Estimated by a model fitted to DFT

According to ML-predicted r2SCAN+rVV10, the Nd₂O₃(0001)/BaO(100) interface has a work of separation W_sep of 0.7 J/m2. According to ML-predicted r2SCAN+rVV10, the Zr₃GeO₈(001)/t-HfO₂(001) interface has a work of separation W_sep of 3.4 J/m2. According to ML-predicted r2SCAN+rVV10, the RuAl(100)/LaGa₂(0001) interface has a work of separation W_sep of 4.9 J/m2. According to ML-predicted r2SCAN+rVV10, the Ag₂O(110)/TiS₃(101̄) interface has a work of separation W_sep of 1 J/m2. According to ML-predicted r2SCAN+rVV10, the hexagonal YSi₂(112̄0)/LaOF(101) interface (remark: this method failed a lab check: work of separation) has a work of separation W_sep of 1.3 J/m2. At the ML-predicted r2SCAN+rVV10 level, Pm-3m TiRu(111) on I4/mmm WSi2(001) shows a work of separation W_sep of 5.1 J/m2. At the ML-predicted r2SCAN+rVV10 level, the BaNbO₃(100)/YB₄(100) interface shows a work of separation W_sep of 2.6 J/m2. According to ML-predicted r2SCAN+rVV10, the In(101)/Cs₂HgO₂(101) interface (remark: this method failed a lab check: work of separation) has a work of separation W_sep of 0.5 J/m2. At the ML-predicted r2SCAN+rVV10 level, the Hf₃Si₂(110)/PtCoO₂(011̄2) interface shows a work of separation W_sep of 4.1 J/m2. According to ML-predicted r2SCAN+rVV10, the TiN(100)/In₂Ge₂O₇(010) interface (remark: this method failed a lab check: work of separation) has a work of separation W_sep of 1.4 J/m2. According to ML-predicted r2SCAN+rVV10, Fm-3m Co2FeAl(100) on P-3m1 SrMg2Sb2(0001) (remark: this method failed a lab check: work of separation) has a work of separation W_sep of 2.1 J/m2. According to ML-predicted r2SCAN+rVV10, the LuPd(110)/In(001) interface has a work of separation W_sep of 2 J/m2. At the ML-predicted r2SCAN+rVV10 level, the W₂C(101)/K₂SnCl₆(111) interface (remark: this method failed a lab check: work of separation) shows a work of separation W_sep of 1.7 J/m2. According to ML-predicted r2SCAN+rVV10, Co(0001) on a NbB(111) (CrB structure) substrate (remark: this method has passed no lab check, and failed one on pairs that react) has a work of separation W_sep of 4.5 J/m2. At the ML-predicted r2SCAN+rVV10 level, the GaP(110)/Bi₂O₂Se(112) interface shows a work of separation W_sep of 0.7 J/m2. According to ML-predicted r2SCAN+rVV10, Cmc21 BaMgF4(010) on Fd-3m Ge(100) has a work of separation W_sep of 0.4 J/m2. According to ML-predicted r2SCAN+rVV10, I4/mcm TiSb2(112) on Fm-3m NiSi2(111) has a work of separation W_sep of 1.5 J/m2. At the ML-predicted r2SCAN+rVV10 level, the ThRh₃(111)/TbHg(110) interface shows a work of separation W_sep of 3.1 J/m2. At the ML-predicted r2SCAN+rVV10 level, the CoSi₂(110)/MgPd(110) interface shows a work of separation W_sep of 2.8 J/m2. At the ML-predicted r2SCAN+rVV10 level, the PtCoO₂(112̄0)/Sc₂C(0001) interface shows a work of separation W_sep of 4.3 J/m2. At the ML-predicted r2SCAN+rVV10 level, the Na(110)/ZnRh₂O₄(100) interface (remark: this method failed a lab check: work of separation) shows a work of separation W_sep of 2.9 J/m2. According to ML-predicted r2SCAN+rVV10, the Tb₂O₂Te(101)/SrZnO₂(100) interface has a work of separation W_sep of 1.5 J/m2. At the ML-predicted r2SCAN+rVV10 level, P63/mmc Hf(10-10) on R-3m PtTe(0001) shows a work of separation W_sep of 2.3 J/m2. At the ML-predicted r2SCAN+rVV10 level, the Hf₂S(101̄2)/Cu(111) interface shows a work of separation W_sep of 3.3 J/m2.